## Ti(10$\bar{1}$1)/monolayer GeS
ML-r²SCAN+rVV10 with HSE06 band edges results
remark: this method failed a lab check
electron barrier: 1.16 eV

## Co(0001)/monolayer MoS$_2$
ML-r²SCAN+rVV10 with HSE06 band edges results
remark: this method failed a lab check
electron barrier: 0.68 eV

## As(01$\bar{1}$2)/monolayer GaTe
ML-r²SCAN+rVV10 with HSE06 band edges results
remark: this method failed a lab check
electron barrier: 0.82 eV

## VS$_2$/monolayer ZrS$_3$
ML-r²SCAN+rVV10 with HSE06 band edges results
remark: this method failed a lab check
electron barrier: 0.95 eV

## Ag(111)/monolayer GaSe
ML-r²SCAN+rVV10 with HSE06 band edges results
remark: this method failed a lab check
electron barrier: 0.59 eV

## PdBi$_2$/monolayer InSe
ML-r²SCAN+rVV10 with HSE06 band edges results
remark: this method failed a lab check
electron barrier: 0.08 eV

## Ti$_3$C$_2$Cl$_2$/monolayer phosphorene
ML-r²SCAN+rVV10 with HSE06 band edges results
remark: this method failed a lab check
electron barrier: 0.72 eV

## Mg(0001)/monolayer PtS$_2$
ML-r²SCAN+rVV10 with HSE06 band edges results
remark: this method failed a lab check
electron barrier: 1.24 eV

## TiSe$_2$/monolayer MoS$_2$
ML-r²SCAN+rVV10 with HSE06 band edges results
remark: this method failed a lab check
electron barrier: 1.24 eV

## Tl(10$\bar{1}$0)/monolayer antimonene
ML-r²SCAN+rVV10 with HSE06 band edges results
remark: this method failed a lab check
electron barrier: 0.58 eV

## Os(0001)/monolayer InSe
ML-r²SCAN+rVV10 with HSE06 band edges results
remark: this method failed a lab check
electron barrier: 0.74 eV

## monolayer WSi2N4 on Ti3C2Cl2
ML-r²SCAN+rVV10 with HSE06 band edges results
remark: this method failed a lab check
electron barrier: 1.90 eV

## Cr(110)/monolayer BiOCl
ML-r²SCAN+rVV10 with HSE06 band edges results
remark: this method failed a lab check
electron barrier: -0.29 eV

## Cd(10$\bar{1}$0)/monolayer BiOI
ML-r²SCAN+rVV10 with HSE06 band edges results
remark: this method failed a lab check
electron barrier: -0.42 eV

## TaN(110)/monolayer α-In$_2$Se$_3$ (octahedral In down)
ML-r²SCAN+rVV10 with HSE06 band edges results
remark: this method failed a lab check
electron barrier: 0.06 eV

## Tl(10$\bar{1}$0)/monolayer BiOI
ML-r²SCAN+rVV10 with HSE06 band edges results
remark: this method failed a lab check
electron barrier: -0.54 eV

## Al(110)/monolayer WSSe (Se side down)
ML-r²SCAN+rVV10 with HSE06 band edges results
remark: this method failed a lab check
electron barrier: 0.69 eV

## Sn(101)/monolayer PtS$_2$
ML-r²SCAN+rVV10 with HSE06 band edges results
remark: this method failed a lab check
electron barrier: 0.78 eV

## Rh(100)/monolayer WSi$_2$N$_4$
ML-r²SCAN+rVV10 with HSE06 band edges results
remark: this method failed a lab check
electron barrier: 1.03 eV

## ZrC(100)/monolayer h-BN
ML-r²SCAN+rVV10 with HSE06 band edges results
remark: this method failed a lab check
electron barrier: 2.40 eV

## Hf(0001)/monolayer MoSe$_2$
ML-r²SCAN+rVV10 with HSE06 band edges results
remark: this method failed a lab check
electron barrier: 0.76 eV

## PdBi$_2$/monolayer phosphorene
ML-r²SCAN+rVV10 with HSE06 band edges results
remark: this method failed a lab check
electron barrier: 0.33 eV

## Al(111)/monolayer PdSe$_2$
ML-r²SCAN+rVV10 with HSE06 band edges results
remark: this method failed a lab check
electron barrier: 0.93 eV

## Ru(10$\bar{1}$1)/monolayer phosphorene
ML-r²SCAN+rVV10 with HSE06 band edges results
remark: this method failed a lab check
electron barrier: 0.55 eV

## 1T-TaSe$_2$/monolayer BiOI
ML-r²SCAN+rVV10 with HSE06 band edges results
remark: this method failed a lab check
electron barrier: 0.20 eV

## WSi$_2$(110)/monolayer GaTe
ML-r²SCAN+rVV10 with HSE06 band edges results
remark: this method failed a lab check
electron barrier: 0.52 eV

## Pt(110)/monolayer MoS$_2$
ML-r²SCAN+rVV10 with HSE06 band edges results
remark: this method failed a lab check
electron barrier: 0.89 eV

## As(01$\bar{1}$2)/monolayer phosphorene
ML-r²SCAN+rVV10 with HSE06 band edges results
remark: this method failed a lab check
electron barrier: 0.61 eV

## Ta$_2$Se/monolayer GaSe
ML-r²SCAN+rVV10 with HSE06 band edges results
remark: this method failed a lab check
electron barrier: 0.50 eV

## Sc(0001)/monolayer Bi$_2$Se$_3$
ML-r²SCAN+rVV10 with HSE06 band edges results
remark: this method failed a lab check
electron barrier: -0.56 eV

## Pt(100)/monolayer PtTe$_2$
ML-r²SCAN+rVV10 with HSE06 band edges results
remark: this method failed a lab check
electron barrier: 1.00 eV

## Rh(110)/monolayer MoTe$_2$
ML-r²SCAN+rVV10 with HSE06 band edges results
remark: this method failed a lab check
electron barrier: 0.76 eV